Estimated by a model fitted to DFT

[ML-predicted HSE06] o-HfO2 in Pca21, Cu_Hf-H_i complex: binding energy (Fermi level at mid-gap) = 1.53 eV
[ML-HSE06] α-Al2O3, 1NN complex of Al substituting for O with a vacancy on the Al sublattice: complex binding energy with E_F at the valence band's top = 4.44 eV
[ML-HSE06] diamond cubic Si in Fd-3m, single As atom replacing Si next to Na at an interstitial site: charge-neutral pair binding energy = 0.09 eV
[estimated HSE06] wurtzite AlN in P63mc, C on N's site next to interstitial Al: binding energy (positive if they attract) (Fermi level at the valence band's top) = -0.35 eV
[ML-predicted HSE06] cuprite Cu2O, 1NN complex of one Li atom in an interstitial position with Sn substituting for Cu: binding energy (attraction positive) for Sn_Cu(+1) + Li_i(+1) → Sn_Cu–Li_i(+2) = -0.53 eV
[ML-estimated HSE06] rutile SnO2, Zn atom occupying a Sn site beside a Li atom occupying a Sn site: binding energy evaluated at the conduction band's bottom = -2.03 eV
[ML-predicted HSE06] α-quartz SiO2, nearest-neighbor pair of Sr in place of one Si atom and Al in place of one Si atom: binding energy for all-neutral constituents = 1.96 eV
[surrogate HSE06] CuAu-I ordered InGaAs2 in P-4m2, Si_In-Zn_In complex, an ordered alloy: binding energy when E_F lies at the valence band's top = 0.25 eV
[ML-estimated HSE06] β-Ga2O3, complex of substitutional Mo on the Ga sublattice and interstitial F: binding energy (Fermi level at the conduction band's bottom) = 0.28 eV
[surrogate HSE06] monoclinic ZrO2, Si on the Zr sublattice in the first coordination shell of a single Ba atom replacing Zr: binding energy (Fermi level at the conduction band's bottom) = 0.34 eV
[surrogate HSE06] zinc-blende GaP, Cd_Ga-K_i complex: binding energy of the 0 complex = 0.52 eV
[ML-predicted HSE06] bixbyite In2O3, iron on the indium site paired with a fluorine interstitial: association energy for Fe_In(+1) + F_i(0) → Fe_In–F_i(+1) = 0.27 eV